Compound & Method & Free energy of segregation to grain boundaries [eV] \\
\hline
solid solution of molybdenum in ruthenium at a temperature of 850 K & ML-r²SCAN & -0.15 \\
solid solution of tantalum in gold at a temperature of 400 K & ML-r²SCAN & -0.19 \\
solid solution of niobium in tungsten at a temperature of 900 K & ML-r²SCAN & -0.29 \\
Be in Ir at 700 K & ML-r²SCAN & -0.67 \\
solid solution of chlorine in gold at a temperature of 550 K & ML-r²SCAN & -0.54 \\
Hf in Al at 400 K & ML-r²SCAN & -0.35 \\
solid solution of thallium in gold at a temperature of 900 K & ML-r²SCAN & -0.36 \\
solid solution of potassium in molybdenum at a temperature of 850 K & ML-r²SCAN & -2.24 \\
Br in Ag at 850 K & ML-r²SCAN & -0.49 \\
solid solution of boron in ruthenium at a temperature of 900 K & ML-r²SCAN & -1.58 \\
Sn in Co at 500 K & ML-r²SCAN & -0.65 \\
solid solution of calcium in ruthenium at a temperature of 750 K & ML-r²SCAN & -1.13 \\
Cd in Au at 550 K & ML-r²SCAN & -0.23 \\
W in Al at 700 K & ML-r²SCAN & -0.35 \\
N in Pt at 700 K & ML-r²SCAN & -0.35 \\
solid solution of gold in platinum at a temperature of 900 K & ML-r²SCAN & -0.14 \\
solid solution of oxygen in iridium at a temperature of 500 K & ML-r²SCAN & -1.43 \\
solid solution of palladium in iridium at a temperature of 800 K & ML-r²SCAN & -0.33 \\
solid solution of scandium in copper at a temperature of 700 K & ML-r²SCAN & -0.80 \\
solid solution of lanthanum in cobalt at a temperature of 900 K & ML-r²SCAN & -1.96 \\
solid solution of vanadium in ruthenium at a temperature of 600 K & ML-r²SCAN & -0.18 \\
solid solution of magnesium in silver at a temperature of 550 K & ML-r²SCAN & -0.14 \\
solid solution of bromine in silver at a temperature of 750 K & ML-r²SCAN & -0.50 \\
solid solution of chlorine in cobalt at a temperature of 500 K & ML-r²SCAN & -1.26 \\